Estimates, from a fitted model

K2IrGe3O9 | ML-estimated band gap | 2.4 electron-volts
It is known that Nb2Er4S11 has an ML-estimated bandgap of 2.04 eV.
OK so Ba2SmInS5 has an ML-estimated fundamental gap of 2.9 electron volts.